- ordered AlSb0.5P0.5 (space group I-42d): ML-r2SCAN+rVV10 estimated band gap with SOC 1.4 eV
- Pt7Ni (space group Fm-3m): ML-r²SCAN reflectivity (633 nm) 77 %